A fitted model's guesses (not calculations).

[ML-r²SCAN] Gd (space group Fm-3m), dilute Mo solute: heat of solution from its element = 1.46 eV
[ML-r²SCAN] Sn (space group I41/amd), dilute Au solute: heat of solution from its element = 0.14 eV